{"compound": "P21/m MoTe2(001) on C2/c MgGeO3(010)", "method": "ML-r²SCAN+rVV10 with HSE06 band edges", "remark": "this method failed a lab check", "electron barrier [eV]": 1.6}
{"compound": "P63/mmc Mg(0001) on Pa-3 MgTe2(100)", "method": "ML-r²SCAN+rVV10 with HSE06 band edges", "remark": "this method failed a lab check", "electron barrier [eV]": 1.0}
{"compound": "body-centered cubic V(100)/cubic PbSe(100)", "method": "ML-r²SCAN+rVV10 with HSE06 band edges", "remark": "this method failed a lab check", "electron barrier [eV]": -0.1}
{"compound": "rhombohedral Bi(0001)/tetragonal AlInAs2(100) [zincblende (110)]", "method": "ML-r²SCAN+rVV10 with HSE06 band edges", "remark": "this method failed a lab check", "electron barrier [eV]": 0.7}
{"compound": "orthorhombic ZrGe2(010)/tetragonal AgAlSe2(101)", "method": "ML-r²SCAN+rVV10 with HSE06 band edges", "remark": "this method failed a lab check", "electron barrier [eV]": 0.7}
{"compound": "orthorhombic Y3Ge4(001)/orthorhombic LiC(011)", "method": "ML-r²SCAN+rVV10 with HSE06 band edges", "remark": "this method failed a lab check", "electron barrier [eV]": 0.7}
{"compound": "MAX-phase Zr2InN(0001)/4H-CdBr2(0001) [4H polytype]", "method": "ML-r²SCAN+rVV10 with HSE06 band edges", "remark": "this method failed a lab check", "electron barrier [eV]": 0.4}
{"compound": "Fm-3m Ag(110) on I4/mmm Ca4Bi2O(001)", "method": "ML-r²SCAN+rVV10 with HSE06 band edges", "remark": "this method failed a lab check", "electron barrier [eV]": 0.6}
{"compound": "P21/c Co2Al9(101) on F-43m BP(110)", "method": "ML-r²SCAN+rVV10 with HSE06 band edges", "remark": "this method failed a lab check", "electron barrier [eV]": 1.3}
{"compound": "hexagonal Nb2AlC(10-10)/orthorhombic LiB3O5(210)", "method": "ML-r²SCAN+rVV10 with HSE06 band edges", "remark": "this method failed a lab check", "electron barrier [eV]": 2.8}
{"compound": "Cmcm Nb2B3(010) on Pn-3m SiC2N4(100)", "method": "ML-r²SCAN+rVV10 with HSE06 band edges", "remark": "this method failed a lab check", "electron barrier [eV]": 2.9}
{"compound": "hexagonal TaSi2(10-11)/trigonal BaSb2O6(10-11)", "method": "ML-r²SCAN+rVV10 with HSE06 band edges", "remark": "this method failed a lab check", "electron barrier [eV]": 0.6}
{"compound": "cubic CoSi2(111)/cubic AlAs(110)", "method": "ML-r²SCAN+rVV10 with HSE06 band edges", "remark": "this method failed a lab check", "electron barrier [eV]": 0.7}
{"compound": "tetragonal Hf3Te2(001)/orthorhombic Sb2S3(101)", "method": "ML-r²SCAN+rVV10 with HSE06 band edges", "remark": "this method failed a lab check", "electron barrier [eV]": 0.2}
{"compound": "cubic Laves phase YNi2(100)/tetragonal SnF4(001), coincidence cell 2", "method": "ML-r²SCAN+rVV10 with HSE06 band edges", "remark": "this method failed a lab check", "electron barrier [eV]": -0.1}
{"compound": "hexagonal Ti2AlC(0001)/orthorhombic perovskite CaMnO3(100)", "method": "ML-r²SCAN+rVV10 with HSE06 band edges", "remark": "this method failed a lab check", "electron barrier [eV]": -0.1}